- Pm-3m CsCl(110) on P42/mnm MgF2(110): ML-r2SCAN+rVV10 (remark: this method failed a lab check) work of separation 0.4 J/m²
- β-In0.25Ga1.75O3/β-In0.5Ga1.5O3 heterojunction (substrate: β-Ga2O3(010)): an ML model of a dielectric-dependent hybrid + SOC (remark: this method failed a lab check) hole barrier from the first layer into the second -0.1 eV